## W on H-terminated diamond(111)
ML-r2SCAN with HSE06 band edges results
remark: this method failed a lab check
barrier height ΦBn: 4.64 eV